Y2AgN2 (P4/mbm) was studied in ML-r2SCAN, where its reflectivity at 450 nm equals 28.1 %.
cubic Ru2TiAl (#225) was studied in ML-r2SCAN, where its reflectivity at 450 nm equals 54.5 %.
Sr2Au2Al (C2/c) was studied in ML-r2SCAN, where its reflectivity at 450 nm equals 62.3 %.
orthorhombic Sr2Cu (#63) was studied in ML-r2SCAN, where its reflectivity at 450 nm equals 50.5 %.
monoclinic LaCuZrN2 (#6) was studied in ML-r2SCAN, where its reflectivity at 450 nm equals 32.2 %.
orthorhombic AlZnGaAg3 (#18) was studied in ML-r2SCAN, where its reflectivity at 450 nm equals 74.0 %.
orthorhombic YNb5Zn6 (#71) was studied in ML-r2SCAN, where its reflectivity at 450 nm equals 53.9 %.
rhombohedral Mg5In11AgPb2 (#146) was studied in ML-r2SCAN, where its reflectivity at 450 nm equals 83.1 %.
Within ML-r2SCAN, tetragonal Zn3Co5B2 (#115) is found to have a reflectivity at 450 nm of 47.7 %.
Within ML-r2SCAN, Y2Sc9CuNi2Ru10 (Amm2) is found to have a reflectivity at 450 nm of 45.7 %.
Within ML-r2SCAN, La6Pt5Ag (Immm) is found to have a reflectivity at 450 nm of 43.0 %.
Within ML-r2SCAN, tetragonal Mn3Ni4Ga (#139) is found to have a reflectivity at 450 nm of 42.6 %.